At the ML-r2SCAN level, Sr2Pd4Ge3P (P-4m2) shows an absorption of a small sphere in water (700 to 1350 nm) of 4.7 μm²/μm³.
According to ML-r2SCAN, Hf6ThTaC4N4 (P-42m) has an absorption of a small sphere in water (700 to 1350 nm) of 5.8 μm²/μm³.
At the ML-r2SCAN level, Y8PO3S3 (R-3m) shows an absorption of a small sphere in water (700 to 1350 nm) of 7.6 μm²/μm³.
According to ML-r2SCAN, Ta2Mn3B (P63/mmc) has an absorption of a small sphere in water (700 to 1350 nm) of 3.5 μm²/μm³.
According to ML-r2SCAN, Mn6InB5 (Cmcm) has an absorption of a small sphere in water (700 to 1350 nm) of 4.8 μm²/μm³.
According to ML-r2SCAN, Na4Zn3O (R-3m) has an absorption of a small sphere in water (700 to 1350 nm) of 5.0 μm²/μm³.
At the ML-r2SCAN level, ZrRu2Ta (Fm-3m) shows an absorption of a small sphere in water (700 to 1350 nm) of 6.3 μm²/μm³.
At the ML-r2SCAN level, Ta2Mo3Pt (P63/mmc) shows an absorption of a small sphere in water (700 to 1350 nm) of 3.3 μm²/μm³.
At the ML-r2SCAN level, Ca5TaAs2Rh5 (Cm) shows an absorption of a small sphere in water (700 to 1350 nm) of 5.7 μm²/μm³.
At the ML-r2SCAN level, ScGaGe (Cmcm) shows an absorption of a small sphere in water (700 to 1350 nm) of 4.7 μm²/μm³.
According to ML-r2SCAN, RaRu2Ge2 (Fddd) has an absorption of a small sphere in water (700 to 1350 nm) of 6.0 μm²/μm³.
At the ML-r2SCAN level, La2Cu3P4Ir4Rh2 (P-3m1) shows an absorption of a small sphere in water (700 to 1350 nm) of 5.4 μm²/μm³.
According to ML-r2SCAN, SrAg3Al2 (Pmc21) has an absorption of a small sphere in water (700 to 1350 nm) of 4.8 μm²/μm³.
At the ML-r2SCAN level, ZrNiNb2 (P4/mmm) shows an absorption of a small sphere in water (700 to 1350 nm) of 3.3 μm²/μm³.
According to ML-r2SCAN, NdIrInSn (C2/m) has an absorption of a small sphere in water (700 to 1350 nm) of 5.4 μm²/μm³.
At the ML-r2SCAN level, Ca3Sc3Sn14Ru (P3m1) shows an absorption of a small sphere in water (700 to 1350 nm) of 3.5 μm²/μm³.
At the ML-r2SCAN level, Ca11TeCN (I-4m2) shows an absorption of a small sphere in water (700 to 1350 nm) of 12 μm²/μm³.
According to ML-r2SCAN, Cu3Zn13 (Amm2) has an absorption of a small sphere in water (700 to 1350 nm) of 3.6 μm²/μm³.
According to ML-r2SCAN, LaZnRh (Imma) has an absorption of a small sphere in water (700 to 1350 nm) of 5.5 μm²/μm³.
At the ML-r2SCAN level, ScPd5Zn2 (Pbam) shows an absorption of a small sphere in water (700 to 1350 nm) of 4.4 μm²/μm³.
According to ML-r2SCAN, SrMn2NbCo11Ru (C2/m) has an absorption of a small sphere in water (700 to 1350 nm) of 4.1 μm²/μm³.
According to ML-r2SCAN, La3Al6V13Co12 (P-6m2) has an absorption of a small sphere in water (700 to 1350 nm) of 3.5 μm²/μm³.
According to ML-r²SCAN+rVV10, Cs3Pd4Sn2 (P-6) has an absorption of a small sphere in water (700 to 1350 nm) of 8.1 μm²/μm³.
At the ML-r2SCAN level, Ce4Rh12Si (Im-3m) shows an absorption of a small sphere in water (700 to 1350 nm) of 4.7 μm²/μm³.
At the ML-r²SCAN+rVV10 level, MnTaSe4 (P-3m1) shows an absorption of a small sphere in water (700 to 1350 nm) of 7.0 μm²/μm³.
At the ML-r²SCAN+rVV10 level, Sn3SbTe2 (I4/mmm) shows an absorption of a small sphere in water (700 to 1350 nm) of 2.0 μm²/μm³.
At the ML-r2SCAN level, Ag3In3Zn8 (I4/mmm) shows an absorption of a small sphere in water (700 to 1350 nm) of 1.6 μm²/μm³.
At the ML-r2SCAN level, La12Ta2Fe3Au3O (Cm) shows an absorption of a small sphere in water (700 to 1350 nm) of 4.6 μm²/μm³.
According to ML-r2SCAN, Co3Ir (P-6m2) has an absorption of a small sphere in water (700 to 1350 nm) of 2.9 μm²/μm³.
At the ML-r2SCAN level, Ag2OF (Pmma) shows an absorption of a small sphere in water (700 to 1350 nm) of 15 μm²/μm³.
According to ML-r2SCAN, SrAg3SnGePt (P63/mmc) has an absorption of a small sphere in water (700 to 1350 nm) of 5.6 μm²/μm³.
At the ML-r2SCAN level, HfNb2In (P4/mmm) shows an absorption of a small sphere in water (700 to 1350 nm) of 4.4 μm²/μm³.